ML estimates.

Calculations on Si3B22C4 (Cm) with ML-hybrid DFT (HSE06) yield an estimated bandgap energy of 2.7 eV.